Approximate values from a learned model (not simulated directly).

Calculations on Sc3Li3C2O2 in P2_1/c, #14 with ML-r2SCAN+U yield a shear modulus of 103 GPa.
Calculations on Ag2Pd5Ir in I4/mmm, #139 with ML-r²SCAN yield a shear modulus of 56 GPa.
With ML-r²SCAN, we obtain for PdInLi2 in R-3m, #166 a shear modulus of 19.7 GPa.
Calculations on MnV3Co3PtC2 in C2 with ML-r²SCAN yield a shear modulus of 107 GPa.
With ML-r²SCAN, we obtain for K2CaP2O6 in C2/m a shear modulus of 32.9 GPa.
Calculations on BiAlPd2 in P2_1/c, #14 with ML-r²SCAN yield a shear modulus of 30.6 GPa.
With ML-r²SCAN, we obtain for Ir2TaTi3 in Pmmm, #47 a shear modulus of 92 GPa.
Calculations on WSc6Te2 in P-62m, #189 with ML-r²SCAN yield a shear modulus of 41.0 GPa.
Calculations on Al7Tm2TbH20 in Pmmm, #47 with ML-r²SCAN yield a shear modulus of 40.5 GPa.
With ML-r²SCAN, we obtain for Cu3Co2KSi2S10 in P1, #1 a shear modulus of 18.2 GPa.
Calculations on Pt2Al2Ge in Immm, #71 with ML-r²SCAN yield a shear modulus of 46.0 GPa.
With ML-HSE, we obtain for ZnNb4Sr4O15 in Pbcn, #60 a shear modulus of 66 GPa.
Calculations on GaNdTe2 in Cmcm, #63 with ML-r2SCAN+rVV10 yield a shear modulus of 28.9 GPa.
With ML-r²SCAN, we obtain for Hf3V2Zn3Ga2 in Fm-3m a shear modulus of 68 GPa.
With ML-r2SCAN+rVV10, we obtain for AsI3Br2Cl6 in P-1, #2 a shear modulus of 5.2 GPa.
With ML-r2SCAN+rVV10, we obtain for SnGe3Se4 in Pmc2_1, #26 a shear modulus of 20.0 GPa.